iron gallium carbide (Fe4GaC2) [Cmcm, No. 63] / ML-DFT-r2SCAN / volume magnetization μ0M 0.27 T
Ce2AsN2 [P-3m1, No. 164] / ML-DFT-r2SCAN / volume magnetization μ0M 0.01 T
iron gallium cobalt oxide (FeGaCo2O6) [Pc, No. 7] / ML-r²SCAN+U / volume magnetization μ0M 0.00 T
Rb3CeSb2S6 [C2/m, No. 12] / ML-r²SCAN+rVV10 / volume magnetization μ0M 0.04 T
barium rhenium bromide (BaReBr6) [R-3m, No. 166] / ML-DFT-r2SCAN / volume magnetization μ0M 0.00 T
V2O5 (vanadium pentoxide) [C2/c, No. 15] / ML-DFT-r2SCAN / volume magnetization μ0M 0.01 T
rhenium nickel silicide (ReNi8Si2) [R-3m, No. 166] / ML-DFT-r2SCAN / volume magnetization μ0M 0.03 T
TaV11N6Br2 [P1] / ML-DFT-PBEsol / volume magnetization μ0M 0.01 T
scandium manganese oxide (ScMnO3) [Pnma, No. 62] / ML-DFT-r2SCAN / volume magnetization μ0M 0.01 T
Na5Mg2CoMn2O10 [P1, No. 1] / ML-r²SCAN+U / volume magnetization μ0M 0.05 T
Sc2Al8VFe6Mo [P-1] / ML-DFT-r2SCAN / volume magnetization μ0M 0.25 T
zirconium cobalt zinc carbide (Zr5Co2ZnC5) [P4/mmm, No. 123] / ML-DFT-PBEsol / volume magnetization μ0M 0.01 T
NbMnRh14 intermetallic [P4/mmm, No. 123] / ML-DFT-r2SCAN / volume magnetization μ0M 0.03 T
Ag2HfIrO5 [P21/c] / ML-DFT-r2SCAN / volume magnetization μ0M 0.01 T
Mn2Co4Ru3 [P-3m1] / ML-DFT-r2SCAN / volume magnetization μ0M 1.13 T
calcium copper nitride (Ca2CuN2) [I4/mmm, No. 139] / ML-r²SCAN+rVV10 / volume magnetization μ0M 0.05 T